compound  theory  interface energy [J/m²]
TiB2 on β-Ga2O3(001)  ML-DFT-r2SCAN  0.68
ZrGe2/ZnSe(110) Schottky contact  ML-DFT-r2SCAN  0.17
Hf2Au/AlP(001) Schottky contact  ML-DFT-r2SCAN  0.55
TaIr/Ga2AsP(001) Schottky contact  ML-DFT-r2SCAN  1.18
AuIn2/CdS(000-1) Schottky contact  ML-DFT-r2SCAN  0.42
PdSn4/c-BN(001) Schottky contact  ML-DFT-r2SCAN  4.60
Er5Si3/BeTe(001) Schottky contact  ML-DFT-r2SCAN  -0.29
RuZn3 on AlSb(110)  ML-DFT-r2SCAN  0.75
GdB6/ZnSe(110) Schottky contact  ML-DFT-r2SCAN  0.49
LaPb3/InP(001) Schottky contact  ML-DFT-r2SCAN  -0.11
V3Ge/AlN(0001) Schottky contact  ML-DFT-r2SCAN  2.39
ZrIr2 on SiGe(110)  ML-DFT-r2SCAN  0.24